Estimates, from a fitted model

# ML-estimated mean atomic volume [Å³ per atom]; ML-estimated formation enthalpy [eV/atom]; ML-estimated bulk modulus [GPa]
PbCs₄Se₄: 42 -1.12 13.5
Cu₂Al₇Ca₃: 19.4 -0.35 69
Cu3BP3O12: 11.1 -2.03 69
Cu₃V₇Ba₃Sr₄KO₂₈: 14.8 -2.65 68
Nb₅Ge₃N₀.₁₅B₀.₈₅: 15.3 -0.61 201
BaCdSe2: 30 -1.51 40.5
Ta₄Te₉I₈: 34 -0.40 24.2
BPO2F4: 12.5 -2.76 15.7
CdGa₂Cs₆F₁₄: 19.8 -2.95 32.6
Re₃Rb₂C₁₁S₅N₅: 20 0.04 14.9
Hf₃Sb₂SO₂F₁₂: 16.3 -3.14 42.3
Gd₂Tb₁₀Br₁₅: 30 -1.76 31.5
NdCoBa₂S₅: 25 -1.89 52
Na2TiGe3O9: 12.4 -2.26 81
Y₂Nb₂CaO₉: 12.7 -3.44 140
LaH₁₄O₄B: 9.5 -0.83 22.6
Ba2TiSe4: 31 -1.87 29.9
TlPO₃ (thallium(I) metaphosphate): 16.4 -2.00 27.5
Pd₃In₂Zn₂Ca₁₂S₂₃: 22 -1.62 60
ZnTeH₈O₈: 9.0 -1.14 36.4
N4H2O3F6: 12.2 -0.55 8.7
Cl₆LiRb₂Sm: 28 -2.44 21.5
PC₂Cl₂N₃: 19.4 0.07 8.9
KNdO2: 17.7 -2.93 76